Surrogate-model predictions

We ran surrogate r²SCAN+rVV10 on P6_3/mmc Ti2GaC(0001)/Fd-3m TiW(111) [bcc (111)] and found that its work per unit area to separate the interface into two free surfaces is 4.4 J/m^2.